Estimated by a model fitted to DFT

{"compound": "SiC", "system": "Si-site Fe with an adjacent Si vacancy carrying total charge 0, 4H", "method": "surrogate r2SCAN", "migration barrier [eV]": 4.69}
{"compound": "diamond", "system": "nearest-neighbor pair of interstitial K and interstitial H", "method": "ML-estimated HSE06", "complex binding energy, H_i(-1) + K_i(+1) → H_i–K_i(0) [eV]": 2.03}
{"compound": "HfSiO4", "space_group": "I41/amd", "system": "complex of a Na_Si substitution and a V_Si vacancy", "method": "ML-estimated HSE06", "binding energy of the neutral pair [eV]": 2.44}
{"compound": "β-Ga2O3", "system": "Sn_Ga-Ga_i pair", "method": "ML-HSE06", "remark": "shallow levels aren't counted", "transition level for +4/+2 relative to the VBM [eV]": 3.1}
{"compound": "polar orthorhombic HfO2", "system": "nearest-neighbour pair of the W_Hf substitutional defect and a single Mg atom replacing Hf", "method": "ML-estimated HSE06", "complex binding energy for total charge -6 [eV]": -0.99}
{"compound": "elemental silicon", "system": "complex of As at a substitutional site and a vanadium interstitial", "method": "estimated HSE06", "pair binding energy (energy released on pairing) for As_Si (q = +1) + vanadium_i (q = +1) -> (As_Si-vanadium_i) (q = +2) [eV]": -0.27}
{"compound": "wurtzite AlN", "system": "extra, interstitial N atom beside a Li atom occupying an Al site", "method": "ML-estimated HSE06", "remark": "shallow levels aren't counted", "ε(-2/-3) above the valence band maximum [eV]": 4.35}
{"compound": "InP", "system": "+1 state of P-site Ga with an adjacent P vacancy, zinc-blende", "method": "surrogate r2SCAN", "migration barrier [eV]": 2.27}
{"compound": "alpha-CaF2", "system": "N_i defect adjacent to one Te atom in place of a host F atom", "method": "ML-HSE06", "charge-conserving binding energy for Te_F(+1) + N_i(+2) → Te_F–N_i(+3) [eV]": 1.1}
{"compound": "tetragonal SrTiO3", "system": "complex of boron substituting for titanium and a Zn_Ti substitution", "method": "ML-estimated HSE06", "remark": "shallow levels aren't counted", "distance of the 0/-1 level below the conduction band [eV]": 2.64}
{"compound": "TiN", "space_group": "Fm-3m", "system": "nickel hopping via vacancies, rock-salt, on N's site, paired with a vacancy of N", "method": "estimated r2SCAN", "kinetic barrier to long-range diffusion [eV]": 3.34}
{"compound": "wurtzite ZnO", "system": "complex of C replacing an O atom and a Se_O substitution", "method": "surrogate HSE06", "remark": "shallow levels aren't counted", "(+1/0) level measured from the valence band maximum [eV]": 1.04}
{"compound": "Hf0.5Zr0.5O2 in hafnia's polar orthorhombic form, with Hf and Zr in alternate (001) planes", "system": "Al on Hf's site next to Sr on Hf's site", "method": "estimated HSE06", "remark": "shallow levels aren't counted", "transition level above valence band (0/-1) [eV]": 1.03}
{"compound": "2H-MoS2", "system": "Na_Mo substitutional defect as a nearest neighbour of the C-on-S substitution", "method": "ML-predicted HSE06", "binding energy (positive if they attract) (C_S(0) + Na_Mo(-1) + h⁺ → C_S–Na_Mo(0)) [eV]": 1.91}
{"compound": "ZnSe", "space_group": "F-43m", "system": "Ru migration by the interstitial mechanism, zinc-blende, charge +2", "method": "ML-r2SCAN", "long-range migration barrier [eV]": 1.05}
{"compound": "low quartz (SiO2)", "system": "As substituting for O directly beside a single Si vacancy", "method": "ML-HSE06", "binding energy for As_O(0) + v_Si(0) → As_O–v_Si(0) [eV]": 8.1}